ML estimates for possibly hypothetical materials (not first-principles results).

Task: estimate the ML-r²SCAN+rVV10 result for amorphous niobium-tellurium-selenium (7 at.% Nb, 59 at.% Te and 34 at.% Se) (remark: a learned potential made the glass).
Answer: Young's modulus 18.8 GPa

Task: estimate the ML-r²SCAN+rVV10 result for amorphous Sn45Si41Ge14 oxide (remark: a learned potential made the glass).
Answer: Young's modulus 77 GPa

Task: estimate the ML-r²SCAN+rVV10 result for amorphous In47Sb33Ta20 oxide (remark: a learned potential made the glass).
Answer: Young's modulus 102 GPa

Task: estimate the ML-DFT-r2SCAN result for amorphous iron-tantalum-boron (75 at.% Fe, 10 at.% Ta and 15 at.% B) (remark: a learned potential made the glass; the modulus is about 15% above a fully relaxed glass's).
Answer: Young's modulus 164 GPa

Task: estimate the ML-r²SCAN+rVV10 result for amorphous Ge39P50Ga11 (remark: a learned potential made the glass).
Answer: Young's modulus 74 GPa

Q: What does ML-DFT-r2SCAN give for amorphous cobalt-scandium-boron (42 at.% Co, 10 at.% Sc and 48 at.% B) (remark: a learned potential made the glass; the modulus is about 15% above a fully relaxed glass's)?
A: The Young's modulus is 212 GPa.

Q: What does ML-r²SCAN+rVV10 give for amorphous hafnium-tellurium-sulfur (4 at.% Hf, 67 at.% Te and 29 at.% S) (remark: a learned potential made the glass)?
A: The Young's modulus is 19.1 GPa.

Task: estimate the ML-r²SCAN+rVV10 result for amorphous In-doped SiO₂ (23 cation % In) (remark: a learned potential made the glass).
Answer: Young's modulus 67 GPa

Q: What does ML-r²SCAN+rVV10 give for amorphous zirconium-cobalt-nitrogen-hydrogen (43 at.% Zr, 7 at.% Co, 34 at.% N and 16 at.% H, mass density 2.764 g cm⁻³) (remark: a learned potential made the glass)?
A: The Young's modulus is 207 GPa.

Task: estimate the ML-r²SCAN+rVV10 result for amorphous Nb-Hf-Ta-O (cation ratio Nb:Hf:Ta = 51:41:8) (remark: a learned potential made the glass).
Answer: Young's modulus 95 GPa

Q: What does ML-DFT-r2SCAN give for amorphous zirconium-iron-aluminum (65 at.% Zr, 24 at.% Fe and 11 at.% Al) (remark: a learned potential made the glass; the modulus is about 15% above a fully relaxed glass's)?
A: The Young's modulus is 78 GPa.

Task: estimate the ML-DFT-r2SCAN result for amorphous Fe71P29 (remark: a learned potential made the glass; the modulus is about 15% above a fully relaxed glass's).
Answer: Young's modulus 154 GPa

Q: What does ML-r²SCAN+rVV10 give for amorphous Ta67Ti26Ge7 oxide (remark: a learned potential made the glass)?
A: The Young's modulus is 94 GPa.

Q: What does ML-r²SCAN+rVV10 give for amorphous Ag8Te92 (remark: a learned potential made the glass)?
A: The Young's modulus is 23.2 GPa.

Task: estimate the ML-r²SCAN+rVV10 result for amorphous Zn₃₅.₅Al₁₂Sr₄.₇O₂₇.₃N₂₀.₆ (remark: a learned potential made the glass).
Answer: Young's modulus 104 GPa

Q: What does ML-r²SCAN+rVV10 give for amorphous In35Ag34W15Zn16 oxide (remark: a learned potential made the glass)?
A: The Young's modulus is 74 GPa.

Task: estimate the ML-r²SCAN+rVV10 result for amorphous Hf-Al-Sc-O (cation ratio Hf:Al:Sc = 67:20:13) (remark: a learned potential made the glass).
Answer: Young's modulus 151 GPa

Q: What does ML-r²SCAN+rVV10 give for amorphous Te-Ti-Ga-Pb-O (cation ratio Te:Ti:Ga:Pb = 46:22:22:10) (remark: a learned potential made the glass)?
A: The Young's modulus is 55 GPa.

Task: estimate the ML-r²SCAN+rVV10 result for amorphous Hf-Sr-Ba-Zr-O (cation ratio Hf:Sr:Ba:Zr = 33:25:23:19) (remark: a learned potential made the glass).
Answer: Young's modulus 76 GPa

Task: estimate the ML-DFT-r2SCAN result for amorphous Ti84Ta16 (remark: a learned potential made the glass; the modulus is about 15% above a fully relaxed glass's).
Answer: Young's modulus 90 GPa

Task: estimate the ML-r²SCAN+rVV10 result for amorphous Al-Nb-Hf-Y-O (cation ratio Al:Nb:Hf:Y = 36:28:21:15) (remark: a learned potential made the glass).
Answer: Young's modulus 122 GPa

Q: What does ML-r²SCAN+rVV10 give for amorphous Si-Ga-Zr-Ti-O (cation ratio Si:Ga:Zr:Ti = 66:16:13:5) (remark: a learned potential made the glass)?
A: The Young's modulus is 67 GPa.

Q: What does ML-r²SCAN+rVV10 give for amorphous Hf-Y-Al-Bi-O (cation ratio Hf:Y:Al:Bi = 48:32:11:9) (remark: a learned potential made the glass)?
A: The Young's modulus is 124 GPa.

Task: estimate the ML-r²SCAN+rVV10 result for amorphous Ti-Al-Ge-O (cation ratio Ti:Al:Ge = 48:27:25) (remark: a learned potential made the glass).
Answer: Young's modulus 110 GPa